Estimates, from a fitted model

ML-estimated elastic modulus E [GPa]
Gd2FeGe2 = 125
CaCe2O5 = 167
Sm0.82Y0.18S = 100
Ni4Sb4.39Sn7.61 = 103
Y2Hf2N7 = 297
LaPtLiN = 110
CeC6 = 246
Fe12Ge5 = 147
EuCl0.48O0.48 = 69
Mn2W3 = 310
TbSb12Fe4 (Im-3) = 135
AuN0.819O0.091 = 48.7
Ta0.87Al1.95In0.05 = 232
RbCu5O3 = 36.9
Lu2Zr2O7 = 238
Ta0.93Dy3Nb0.07O7 = 208